Surrogate-model predictions

Calculations on Cmcm BaPd(111) on Cmcm Nb2B3(010) with ML-r2SCAN+rVV10 yield a work of separation W_sep of 2.37 J/m2.
Calculations on a P-6m2 TaN(10-10)/Pm-3m BaMoO3(100) stack with ML-r2SCAN+rVV10 yield a work of separation W_sep of 2.25 J/m2.